Estimates, from a fitted model

Table. ML-estimated band gap energy [eV].
MgBe2As0.1P1.9: 1.7
Cs4CoBi2Cl12: 2.6
Tl0.8In0.95Sn0.05Se2: 1.7
Rb3Te3Bi: 1.3
CoTe3As3: 0.52
Tl4Sb2O11: 2.1
InTlSiSe4: 2.1
K2Hg3Te4: 1.5
Ag2ZrF2(TeO3)2 (space group Cmce, #64): 3.0
H1.4Br0.6: 6.4
CaAl2S3.7Te0.3: 4.1
Y2AlIO7: 4.3
CdY4As4Se: 1.1
Na4Cu2C3SN4: 3.0
Ag3NbS3.9Se0.1: 2.4
RbPb2Cl5: 4.4
Sr2HfCu2S5: 1.7
ZnFeMo3Se8: 0.67
K3CoBr5: 3.3
BaSc2Se4: 1.7
LiAlO4: 5.4
ScP2NO5: 5.4
Ba3Fe2O5S0.9Se0.1: 1.3
RbInTe2: 1.9
SiBa0.5Sr1.5Se4: 3.0
CuAs1.6V0.4O6: 2.7
Hg(SbS2)2: 1.7
Cd3P1.97N0.03: 0.56
BiAsS4 (space group I4_1/acd, #142): 1.5
Cd0.01Ga0.99As0.99S0.01: 1.4
Eu1.83Ta14.97Sb0.03O32: 0.25
Y4HoGaS9: 2.6